Estimated by a model fitted to DFT

estimated r²SCAN+rVV10 run on Pnma NdScO3(100) deposited on P-4m2 Si3Ge(112) [diamond structure (110)] finished: work of separation = 1.9 J/m²
estimated r²SCAN+rVV10 run on P4/nmm ZrS(001) deposited on P21/m ZrSe3(001) (remark: this method failed a lab check: work of separation) finished: work of separation = 1 J/m²